Surrogate-model predictions

Imma BaAg2(011) on P-3m1 Zr5Te6(10-11) / ML-predicted r2SCAN+rVV10 / work of separation 0.8 J/m²
rhombohedral GeSb$_{2}$Te$_{4}$(0001) on top of monoclinic PbTi$_{3}$O$_{7}$(001) / ML-predicted r2SCAN+rVV10 / work of separation 0.3 J/m²
tetragonal Nb$_{5}$Ge$_{3}$(110) on top of orthorhombic W$_{2}$C(010) / ML-predicted r2SCAN+rVV10 / work of separation 5.1 J/m²
copper zinc germanium sulfide (001) with a distrontium germanide (001) overlayer / ML-predicted r2SCAN+rVV10 / work of separation 1.2 J/m²
I4/m Ti5Te4(110) on Fd-3m MgSc2S4(110) / ML-predicted r2SCAN+rVV10 (remark: this method failed a lab check: work of separation) / work of separation 0.5 J/m²
hexagonal Be(0001) on top of hexagonal ZnO(10$\bar{1}$0) / ML-predicted r2SCAN+rVV10 (remark: this method failed a lab check: work of separation) / work of separation 2 J/m²
Pm-3m PdCu3(110) on I4/mcm Ba3SiO5(110) / ML-predicted r2SCAN+rVV10 (remark: this method failed a lab check: work of separation) / work of separation 1.3 J/m²
orthorhombic Sc$_{2}$Se$_{3}$(001) on top of cubic MgSc$_{2}$S$_{4}$(110) / ML-predicted r2SCAN+rVV10 / work of separation 0.8 J/m²